Crystal; Space group; Case; Functional; Remark; Result
H4C4S3F2; Ibam, #72; -; ML-r2SCAN+rVV10; -; hole mass 2.35 m_e
Ge8Te9Se4S3; P63; -; ML-r2SCAN and r2SCAN+rVV10; -; static dielectric constant 9.8
Zr6CBr12; R-3, #148; -; ML-r2SCAN+rVV10; -; formation energy -1.53 eV/atom
Np3As2PO12F3; P-1, #2; -; ML-r2SCAN+U; -; mean electron effective mass 12.9 m_e
CsMgO5; P1, #1; -; ML-r2SCAN meta-GGA; without LO-TO splitting; highest zone-center phonon frequency 1238 cm-1
Ca2TiSO6; P21/c; neutral Ti vacancy, Ti-rich; ML-r2SCAN+U; -; formation energy 10.01 eV
a-Hf0.75La0.18Sc0.07O1.88; -; -; ML-r2SCAN+rVV10; a learned potential made the glass; Young's modulus 130 GPa
ZnS0.1875Se0.75Te0.0625/Al0.375Ga0.625As on GaAs0.375P0.625(001); -; -; ML-HSE06 + spin-orbit coupling; this method failed a lab check; electron barrier from the first layer into the second 0.21 eV
La2MnZn3Ge4; P-4m2; -; ML-r2SCAN meta-GGA; -; shear modulus 39.3 GPa
La2Si5Ir4Ru (100) surface; C2/m, #12; -; ML-r2SCAN meta-GGA; -; surface energy 1.58 J/m2
Cs3Cu8Sn5Sb10; Imm2, #44; -; ML-r2SCAN meta-GGA; -; predicted band gap 0.00 eV
BeY/a-Al2O3; -; -; ML-r2SCAN meta-GGA; a learned potential made the glass; unrelaxed work of separation 3.46 J/m²
manganese antimonide (10-10) on an argon(111) substrate; -; -; ML-r2SCAN+rVV10; this method failed a lab check; work of separation 0.12 J/m²
Th3Mn3SiGe9 (110) surface; Pmm2, #25; -; ML-r2SCAN meta-GGA; -; surface energy 1.05 J/m2
orthorhombic bismuth metasilicate; Cmc2_1, #36; Cl-on-O substitution (Cl_O); ML-r2SCAN with HSE06 band edges; further charges may be stable; transition level above valence band (+1/0) 3.91 eV
monolayer InSe on ZrSiS; -; -; ML-r2SCAN+rVV10; -; unrelaxed work of separation 0.30 J/m²